A fitted model's guesses for known or invented materials:

1. AlF₃ (R3̄c, No. 167), Hᵢ, in the growth that favours it most: ML-r2SCAN with HSE06 band edges (remark: further charges may be stable) ΔE_f(q = 0) with the Fermi energy at the VBM 4.0 eV
2. IrSnO₃ (R3c, No. 161), Hᵢ, in the growth that favours it most: ML-r2SCAN with HSE06 band edges (remark: further charges may be stable) ΔE_f(q = 0) with the Fermi energy at the VBM 1.7 eV
3. weberite-type Ca₂Sb₂O₇, Cl_O, in the growth that favours it most: ML-r2SCAN with HSE06 band edges (remark: further charges may be stable) ΔE_f(q = 0) with the Fermi energy at the VBM 3.0 eV
4. ScGa₇O₁₂ (P1̄, No. 2), Cr_Sc, in the growth that favours it most: ML-r2SCAN with HSE06 band edges (remark: further charges may be stable) ΔE_f(q = 0) with the Fermi energy at the VBM 0.2 eV
5. CaMgSi (Pnma, No. 62), Li_Mg, in the growth that favours it most: ML-r2SCAN with HSE06 band edges (remark: further charges may be stable) ΔE_f(q = 0) with the Fermi energy at the VBM 0.1 eV
6. SrCa₃Ge₂ (Pmc2₁, No. 26), La_Sr, in the growth that favours it most: ML-r2SCAN with HSE06 band edges (remark: further charges may be stable) ΔE_f(q = 0) with the Fermi energy at the VBM 0.3 eV
7. Sb₄SeS₅ (Pmn2₁, No. 31), I_S, in the growth that favours it most: ML-r2SCAN+rVV10 with HSE06 band edges (remark: further charges may be stable) ΔE_f(q = 0) with the Fermi energy at the VBM 1.6 eV
8. Sr₂VN₃ (C2/c, No. 15), vanadium-on-Sr antisite, in the growth that favours it most: ML-r2SCAN with HSE06 band edges (remark: further charges may be stable) ΔE_f(q = 0) with the Fermi energy at the VBM 2.5 eV